Sc2NbAs in Amm2 by ML-DFT (r2SCAN) -> smallest intraband plasma frequency 1.84 eV